Estimated by a model fitted to DFT

We ran ML-estimated HSE06 on Be on Hf's site next to Be on Hf's site in monoclinic HfO2 (remark: shallow levels aren't counted) and found that its transition level for -1/-2 relative to the VBM is 1.74 eV. When Li in place of one Al atom next to Mg on the Al site in α-Al2O3 is calculated with estimated HSE06 (remark: shallow levels aren't counted), the +2/+1 ionization level above the VBM is 0.1 eV.